{"compound": "TmYO2(O2)", "space_group": "No. 8", "method": "ML-r²SCAN", "E_f [eV per atom]": -3.28}
{"compound": "Ge2PdPt4In3", "space_group": "No. 115", "method": "ML-r²SCAN", "E_f [eV per atom]": -0.44}
{"compound": "In4(As2O7)3", "space_group": "No. 18", "method": "ML-HSE", "E_f [eV per atom]": -1.39}
{"compound": "CaZnN", "space_group": "P42/mmc", "method": "ML-GGA-PBEsol", "E_f [eV per atom]": -0.58}
{"compound": "ClKSeO3", "space_group": "No. 164", "method": "ML-r²SCAN", "E_f [eV per atom]": -1.07}
{"compound": "Rb6PbCl8", "space_group": "No. 148", "method": "ML-r²SCAN+rVV10", "E_f [eV per atom]": -2.10}
{"compound": "Ta3MgC2", "space_group": "No. 194", "method": "ML-r²SCAN", "E_f [eV per atom]": -0.45}
{"compound": "Mg4Pt15Sc", "space_group": "No. 123", "method": "ML-r²SCAN", "E_f [eV per atom]": -0.72}
{"compound": "Ra2LaTa3O11", "space_group": "P21/c", "method": "ML-r²SCAN", "E_f [eV per atom]": -3.34}
{"compound": "Cu2MnSb", "space_group": "No. 123", "method": "ML-r²SCAN", "E_f [eV per atom]": 0.02}
{"compound": "RaGaSbF", "space_group": "No. 129", "method": "ML-r²SCAN+rVV10", "E_f [eV per atom]": -1.88}
{"compound": "FeNi9S2O23", "space_group": "No. 15", "method": "ML-r²SCAN+U", "E_f [eV per atom]": -1.13}